Neural-network predictions for materials that may not exist (not calculations):

According to ML-r2SCAN, Y2MgSc4Ag8Ir3 in P21/c has a density of states at the Fermi energy of 0.544 per eV per atom.

According to ML-r2SCAN, CaPt6Ga2 in C2/m has a density of states at the Fermi energy of 0.409 per eV per atom.

At the ML-r2SCAN level, CoLaAs2 in P-3 shows a density of states at the Fermi energy of 0.364 per eV per atom.

According to ML-r2SCAN, Ba3Cu2Ge4 in C2/m has a density of states at the Fermi energy of 0.566 per eV per atom.